CaY3Se4 (Cmmm) / ML-r2SCAN+rVV10 / heat of formation: -2.12 eV atom⁻¹
film of hexagonal Co(0001) on orthorhombic Sr3Sn2O7(100) / ML-r2SCAN+rVV10 with HSE06 band edges (remark: this method failed a lab check) / φBn: 0.47 eV